Machine-learning estimates, not calculations

When La diffusing interstitially in tetragonal ZrO2 (q=+3) is calculated with estimated r²SCAN, the migration barrier is 2.4 eV.

When As migration by the interstitial mechanism in GaP (F-43m) (zinc-blende, charge +3) is calculated with ML-predicted HSE06, the migration barrier is 1.56 eV.

When Re diffusing interstitially in bulk 2H-WS2 (q=+1) is calculated with estimated r²SCAN, the migration barrier is 1.54 eV.

We ran estimated HSE06 on Zn on Sn's site next to interstitial K in α-SnO (P4/nmm) (remark: shallow levels aren't counted) and found that its trap level Et − Ev (0/-) is 0.22 eV.

We ran estimated r²SCAN on Vac_B-mediated Zr_B diffusion in zinc-blende BAs (q=+1) and found that its migration barrier is 4.1 eV.

When Cu at the Ga position next to Fe at the Ga position in GaAs is calculated with estimated HSE06, the E_bind (neutral pair from neutral constituents, energy released on pairing) is 0.19 eV.

We ran surrogate HSE06 on Ba at the In position next to Hf at the In position in bixbyite In2O3 and found that its E_bind ((Ba_In–Hf_In)^{0} from Ba_In^{-} + Hf_In^{+}, energy released on pairing) is 0.54 eV.

When Nb at the Mo position next to interstitial Ni in 2H-MoS2 is calculated with surrogate HSE06 (remark: shallow levels aren't counted), the trap level Et − Ev (0/-) is 1.2 eV.

When interstitial Be next to interstitial Co in rutile SnO2 (P42/mnm) is calculated with surrogate HSE06, the E_bind (Fermi energy at the conduction band edge, energy released on pairing) is -0.12 eV.

We ran estimated HSE06 on Ta at the Ga position next to Y at the Ga position in GaN and found that its E_bind (Fermi energy at the conduction band edge, energy released on pairing) is 0.26 eV.

We ran surrogate HSE06 on Cd on Si's site next to Ta on Si's site in HfSiO4 (I41/amd) (remark: shallow levels aren't counted) and found that its trap level Et − Ev (+/0) is 1.08 eV.

We ran ML-HSE06 on Ag on Ga's site next to La on Ga's site in β-Ga2O3 (C2/m) and found that its E_bind (Fermi energy at the conduction band edge, energy released on pairing) is 0.19 eV.

We ran estimated r²SCAN on Pt diffusing interstitially in α-quartz SiO2 (q=+1) and found that its migration barrier is 0.45 eV.

We ran ML-predicted HSE06 on substitutional Te next to interstitial Li in Si and found that its E_bind ((Te_Si–Li_i)^{3+} from Te_Si^{2+} + Li_i^{+}, energy released on pairing) is -0.74 eV.

When Ge at the Ga position next to an O antisite on the Ga site in InGaZnO4 (P2/m) (alloy with ordered site occupancy) is calculated with ML-HSE06, the E_bind ((Ge_Ga–O_Ga)^{+} from Ge_Ga^{+} + O_Ga^{0}, energy released on pairing) is 0.24 eV.

We ran ML-HSE06 on Ca at the B position next to S at the N position in hexagonal BN and found that its E_bind ((Ca_B–S_N)^{2+} from Ca_B^{+} + S_N^{+}, energy released on pairing) is 0.6 eV.

When La at the Al position next to interstitial H in AlN is calculated with ML-predicted HSE06, the E_bind ((La_Al–H_i)^{-} from La_Al^{0} + H_i^{-}, energy released on pairing) is 0.34 eV.

We ran estimated HSE06 on Ag at the C position next to Ru at the C position in 4H-SiC (P63mc) and found that its E_bind (Fermi energy at mid-gap, energy released on pairing) is 2.32 eV.

When Ag at the Al position next to La at the Al position in sapphire (Al2O3) is calculated with surrogate HSE06 (remark: shallow levels aren't counted), the trap depth Ec − Et (+/0) is 7.29 eV.

When Pd migration by the interstitial mechanism in La2O3 (P-3m1) (hexagonal, charge 0) is calculated with ML-r²SCAN, the migration barrier is 0.68 eV.

We ran estimated HSE06 on P at the O position next to W at the Zr position in ordered Hf0.5Zr0.5O2 (Pc) (alloy with ordered site occupancy) (remark: shallow levels aren't counted) and found that its trap level Et − Ev (5+/3+) is 2.07 eV.

We ran surrogate HSE06 on B on In's site next to interstitial Co in zinc-blende InP (F-43m) (remark: shallow levels aren't counted) and found that its trap depth Ec − Et (2+/+) is 0.97 eV.

When substitutional Se next to interstitial N in cubic diamond (C) is calculated with ML-HSE06, the E_bind ((Se_C–N_i)^{0} from Se_C^{+} + N_i^{-}, energy released on pairing) is 2.58 eV.

When Vac_Ag-mediated Zr_Ag diffusion in Ag is calculated with ML-predicted r²SCAN, the migration barrier is 0.7 eV.